formula	symmetry	case	method	remark	result
KNa2YS3	P-1, No. 2	-	ML-r2SCAN meta-GGA	-	valence-band hole effective mass 2.0 mₑ
tetragonal Nb5Te4(100) contact on orthorhombic FeP2(101)	-	-	ML-r²SCAN+rVV10 with HSE06 band edges	this method failed a lab check	Schottky barrier to the conduction band 0.8 eV
glassy Mg–In–Te–O (21.9 at.% Mg, 14.2 at.% In, 6.9 at.% Te and 57 at.% O)	-	-	ML-r²SCAN+rVV10	a learned potential made the glass	density (d) 5.1 g/cm³
tetragonal LaCuOSe(100)/tetragonal AgAlS2(101) heterojunction	-	-	ML-r²SCAN+rVV10 with HSE06 band edges	-	Ev(film) - Ev(substrate) 1.2 eV
tetragonal Nb5Se4(110) contact on monoclinic As2Se3(010), fit 2	-	-	ML-r²SCAN+rVV10 with HSE06 band edges	this method failed a lab check	Schottky barrier to the conduction band 0.8 eV
(112)-oriented CdNi3 surface	I4/mmm, No. 139	-	ML-RPBE	-	Ead of H using RPBE -0.5 eV
ZnFe3Pd4	Im-3m	(100) surface	ML-r2SCAN meta-GGA	-	E_surf 1.8 J/m²
TaCu3Pd3	I-43m	-	ML-r2SCAN meta-GGA	without LO-TO splitting	highest optical phonon frequency at Γ 257 cm^-1
Ru host with Ta solute at T = 550 K	-	-	ML-r2SCAN meta-GGA	-	Gibbs energy of GB segregation -0.3 eV
SbIr in contact with a-Al2O3	-	-	ML-r2SCAN meta-GGA	a learned potential made the glass	work of separation with slabs frozen at the interface geometry 0.1 J/m²
C5H4MgN2O5	P21	-	ML-HSE06 hybrid DFT	-	estimated band gap 4.7 eV
In0.125Al0.6875Ga0.1875N/Al0.0625Ga0.9375N on AlN(0001)	-	-	ML-HSE06+SOC	this method failed a lab check	Ec(second layer) - Ec(first layer) -0.3 eV
LaBiO3	Pnma	-	ML-r2SCAN meta-GGA	-	mean κ_lat at room temperature with no phonon–isotope scattering (r2SCAN phonon BTE) 3.1 W m⁻¹ K⁻¹
NaTl2PbIBr6	C2	-	ML-r²SCAN+rVV10	-	valence-band hole effective mass 1.2 mₑ
(131)-oriented Pt3Ga2Si4 surface	C2/m, No. 12	-	an ML model of the study of adsorption in HSE06+D4 (starting from r²SCAN's structures)	-	ΔE_H* (HSE06+D4) -0.6 eV
norrishite (K0.5Li0.5MnSi2O6)	-	calculated at 300 K	ML-r2SCAN meta-GGA	-	isotopically pure lattice thermal conductivity 5 W m⁻¹ K⁻¹
Rb3Sc3PoSe5	Cm	at 300 K	ML-r2SCAN meta-GGA	-	isotopically pure lattice thermal conductivity 1.3 W m⁻¹ K⁻¹
hexagonal NiAs(10-10)/orthorhombic Cs2Se3(010) interface	-	-	ML-r²SCAN+rVV10	this method failed a lab check	interfacial work of separation 0.4 J/m²
CaZrO3/LaInO3 on SrTiO3(001)	-	-	an ML model of a dielectric-dependent hybrid+SOC	this method failed a lab check	Ec(second layer) - Ec(first layer) -0.6 eV
(100)-oriented PbSe2O5 surface	P21/c, No. 14	from the bulk band edges	ML-r2SCAN meta-GGA	-	ionization potential (IP) 6.7 eV
(010)-oriented VFe2Ga3 surface	Amm2, No. 38	-	ML-r2SCAN meta-GGA	-	work function Φ 4.5 eV
(11-22)-oriented HoScGa6 surface	P-31m, No. 162	-	ML-r2SCAN meta-GGA	-	E_surf 1.0 J/m²
glassy Ga–Zn–Si–Mg–O (13.9 at.% Ga, 11.4 at.% Zn, 11.4 at.% Si, 4.1 at.% Mg and 59.2 at.% O)	-	-	ML-r²SCAN+rVV10	a learned potential made the glass	formation energy -2.3 eV per atom
Fm-3m VN(100) on P2/c LuTaO4(11-1)	-	-	ML-r²SCAN+rVV10	this method failed a lab check	interfacial work of separation 1.4 J/m²